Estimated by a model fitted to DFT

Calculations on a pair made of a copper interstitial defect and a silver-on-hafnium substitution in polar orthorhombic hafnium oxide [Pca2_1] with ML-estimated HSE yield a binding energy (positive if they attract) (Ag_Hf(0) + Cu_i(+2) → Ag_Hf–Cu_i(+2)) of 0.88 eV.